Predictions of a model fitted to DFT for possibly hypothetical materials (not calculations):

Within ML-r2SCAN, CaNb₂Rh₃ (space group P4/mmm) is found to have a room-temperature resistivity of 48 uOhm cm. Mg₃Ni₈Y (space group R3m) was studied in ML-r2SCAN, where its room-temperature resistivity equals 17.9 uOhm cm. Sr2Cu6Ge3 (space group P-62m) was studied in ML-r2SCAN, where its room-temperature resistivity equals 31.6 uOhm cm. Within ML-r2SCAN, Sc₂SnTe (space group R3̄m) is found to have a room-temperature resistivity of 25.4 uOhm cm. H₇Pd₈Y (space group Fm3̄m) was studied in ML-r2SCAN, where its room-temperature resistivity equals 21.1 uOhm cm. Within ML-r2SCAN, AlPd₁₃Te₂Tl₆ (space group I4/mmm) is found to have a room-temperature resistivity of 30.9 uOhm cm. NRh₂Y₃ (space group P3̄m1) was studied in ML-r2SCAN, where its room-temperature resistivity equals 18.1 uOhm cm. Within ML-PBEsol, Ag₃NaO₃Sc₁₀ (space group P1) is found to have a room-temperature resistivity of 127 uOhm cm. Ni₂PdSc₃Sn₃ (space group P6̄2m) was studied in ML-r2SCAN, where its room-temperature resistivity equals 29.4 uOhm cm. Nb2PbC (space group P4/nmm) was studied in ML-r2SCAN, where its room-temperature resistivity equals 26.9 uOhm cm. Ce7Gd28VN36 (space group P4/mnc) was studied in ML-r2SCAN, where its room-temperature resistivity equals 72 uOhm cm. Within ML-r2SCAN, FeMn₄Nb (space group F4̄3m) is found to have a room-temperature resistivity of 83 uOhm cm.